Estimated by a model fitted to DFT

Crystal; Case; Method; E_b (energy cost of separating the pair) for n-type limit, E_F = E_c [eV]
m-hafnia; La-on-Hf substitution next to an In-on-Hf substitution (LaHf–InHf); surrogate HSE; -0.06